Predictions of a model fitted to DFT for real and hypothetical materials (not simulated directly).

Ag2CdSnTe3S in Cm, interstitial Cu by an ML model of the study of a defect (r2SCAN+rVV10, against HSE06's band edges) (remark: further charges may be stable) => defect formation enthalpy at mid-gap EF under the growth conditions most favourable to the defect 0.9 eV